In the case of GeS0.88Se0.12, the room-temperature ML-estimated lowest direct gap is 1.61 eV.

In the case of CaPr1.97La0.03Se4, the room-temperature ML-estimated lowest direct gap is 2.02 eV.